* Fe₀.₅₂Co₀.₂₇B₀.₀₈C₀.₁₃ amorphous alloy: ML-r²SCAN (remark: a learned potential made the glass) formation energy E_f 0.15 eV/atom
* amorphous Hf60Al40 oxynitride with 30% N: ML-r2SCAN+rVV10 (remark: a learned potential made the glass) formation energy E_f -2.90 eV/atom
* Fe₀.₆La₀.₂₄Co₀.₁₆ amorphous alloy: ML-r²SCAN (remark: a learned potential made the glass) formation energy E_f 0.12 eV/atom
* amorphous Co47Fe40Nb13: ML-r²SCAN (remark: a learned potential made the glass) formation energy E_f 0.08 eV/atom